{"compound": "Zn11Cu6NiAu6", "space_group": "C2/m", "method": "ML-r2SCAN", "Drude plasma frequency [eV]": 7.26}
{"compound": "Ta₃WAl₂C", "space_group": "Fd-3m", "method": "ML-r2SCAN", "Drude plasma frequency [eV]": 2.33}
{"compound": "Sr₂Pd₂Ga", "space_group": "C2/c", "method": "ML-r2SCAN", "Drude plasma frequency [eV]": 2.53}
{"compound": "Ba₆Zn₃GaAu₂₀", "space_group": "Immm", "method": "ML-r2SCAN", "Drude plasma frequency [eV]": 3.39}